At the ML-r2SCAN+rVV10 level, Ba3Ca3S8Ti [R-3m] (remark: without LO-TO splitting) shows a highest Γ-point phonon frequency of 311 cm-1.

At the ML-r2SCAN level, crystalline Nb3NiN4 on amorphous ZrO2 (remark: a learned potential made the glass) shows a rigid work of separation of 2.1 J/m^2.

According to ML-r2SCAN+rVV10 with HSE06 band edges, the Ti2CCl2–single-layer SnS2 interface (remark: this method failed a lab check) has an electron Schottky barrier of 0.3 eV.

According to ML-r2SCAN with HSE06 band edges, interstitial H in Al2S3 [I41/amd] (in the growth that favours it most) (remark: further charges may be stable) has a formation energy for E_F in the middle of the band gap of 1.2 eV.

At the ML-r2SCAN+rVV10 with HSE06 band edges level, the As(01-12)–single-layer Bi2Te3 interface (remark: this method failed a lab check) shows an electron Schottky barrier of -0.5 eV.

According to ML-HSE06, BN2O4Rb2Y3 [R-3m] has an estimated band gap of 4.0 eV.

At the ML-r2SCAN level, a dilute Ag solute in Au [Fm-3m] shows a solution energy relative to the elemental solute of -0.2 eV.

According to ML-r2SCAN, B4Er4Mn3Rh13(100) [Imm2] has a work function Φ of 4.1 eV.

At the ML-r2SCANh level, As4CaHgSi2 [I-4] (remark: without LO-TO splitting) shows a highest Γ-point phonon frequency of 402 cm-1.

At the ML-r2SCAN+rVV10 level, a film of Zr5Al3C(10-10) [P6_3/mcm] on MnF2(101) [P4_2/mnm] (remark: this method failed a lab check) shows a work per unit area to separate the interface into two free surfaces of 1.4 J/m^2.

At the ML-r2SCAN with HSE06's shift level, amorphous Si71Al26Mg3 oxide (remark: a learned potential made the glass; this method failed a lab check) shows an estimated Tauc-plot optical bandgap of 6.7 eV.

At the ML-r2SCAN+rVV10 level, a film of NiAl(111) [Pm-3m] on Zr3Al3C5(0001) [P6_3/mmc] (remark: this method failed a lab check) shows a work per unit area to separate the interface into two free surfaces of 3.3 J/m^2.